Output of a DFT surrogate for known or invented materials

ML-DFT (r2SCAN) run on Fe6Co2Al in P-3m1, (10-12) surface finished: surface energy = 2.54 J/m²
ML-hybrid DFT (HSE06) run on Pd3P2S8 in P-3m1, interstitial Li (remark: further charges may be stable) finished: transition level above valence band (+1/0) = 2.21 eV
ML-r2SCAN+rVV10 with HSE06 band edges run on AuAl2(111)/SnS monolayer (remark: this method failed a lab check) finished: electron barrier = 0.85 eV
ML-DFT (r2SCAN) run on bcc W, isolated Sr solute atom finished: heat of solution from its element = 6.27 eV
ML-r2SCAN+rVV10 run on amorphous W40Zn37Zr23 oxide (remark: a learned potential made the glass) finished: formation energy = -2.41 eV/atom
ML-r2SCAN+rVV10 run on hexagonal C in P63/mmc, dilute substitutional N finished: heat of solution from its element = 1.02 eV
ML-DFT (r2SCAN) run on monoclinic Sr4Se3S2 in C2/m finished: predicted band gap = 2.10 eV
ML-r2SCAN+rVV10 run on TaTeS (2L) (remark: this method failed a lab check) finished: work of separation = 0.362 J/m²